Machine-learning estimates, not calculations

Calculations on the 0 state of mobile interstitial Si in AlAs (zinc-blende) with ML-estimated r2SCAN yield a hopping barrier for long-range diffusion of 0.98 eV.

Calculations on P_int with charge +1 in HfSiO4 (I41/amd) (zircon-type) with ML-estimated r2SCAN yield a diffusion barrier of 1.08 eV.

With ML-estimated r2SCAN, we obtain for H hopping via vacancies in NiSi (Pnma) (orthorhombic, on Si's site, paired with a vacancy of Si) a migration barrier of 0.97 eV.

With ML-estimated HSE06, we obtain for Sc on the Si site paired with a Si vacancy with charge 0 in silicon a rate-limiting migration barrier of 2.37 eV.